Neural-network predictions for materials that may not exist (not first-principles results)

[ML-r2SCAN meta-GGA] tetragonal YBaGe4 in I-4m2: lowest plasmon = 13 eV
[ML-r2SCAN meta-GGA] orthorhombic ordered Zr0.5Ti0.5Pt in Amm2: lowest plasmon = 13 eV
[ML-r2SCAN meta-GGA] BaPt9V2 in R-3m: lowest plasmon = 17 eV
[ML-r2SCAN meta-GGA] tetragonal La6Y6P13Rh8F5 in I4/mmm: lowest plasmon = 16 eV
[ML-r2SCAN meta-GGA] tetragonal Zn7AlCa2 in P-4m2: lowest plasmon = 12 eV
[ML-r2SCAN meta-GGA] orthorhombic Ga3Ni5Ba in Cmme: lowest plasmon = 13 eV
[ML-r2SCAN meta-GGA] tetragonal Ni2CoHf in I4mm: lowest plasmon = 15 eV
[ML-r2SCAN meta-GGA] hexagonal PtNiLa in P-62m: lowest plasmon = 12 eV
[ML-r2SCAN meta-GGA] tetragonal Ti2GaGePt2 in I4/mmm: lowest plasmon = 16 eV
[ML-r2SCAN meta-GGA] tetragonal Sc4TiCoGe2Ir6 in I4/mmm: lowest plasmon = 16 eV
[ML-r2SCAN meta-GGA] CaYPd4 in Cmmm: lowest plasmon = 9 eV
[ML-r2SCAN meta-GGA] orthorhombic Fe4Ta3Ge6 in Cmcm: lowest plasmon = 20 eV